These calculated values have been blurred a little, so none is exact

approximate HSE06 run on zinc-blende CdTe, Cl on the Te sublattice immediately neighbouring one As atom in place of a host Te atom finished: binding energy of the 0 complex = 0.58 eV